Crystal & Symmetry & Case & Functional & Remark & Result \\
\hline
Lu2MgS4 & Pnma & Vac_S[0], S-rich growth conditions & ML-r²SCAN & - & formation energy 4.87 eV \\
Fm-3m LiF(100) on Pnma BeAl2O4(100) & - & - & ML-r2SCAN+rVV10 & this method failed a lab check & work of separation 1.28 J/m² \\
La2CaGa & P4/mmm & - & ML-r²SCAN & - & formation energy -0.29 eV per atom \\
Y4MgV7In7I8 & Amm2 & - & ML-PBEsol with spin–orbit coupling & - & resistivity at 300 K 160 μΩ cm \\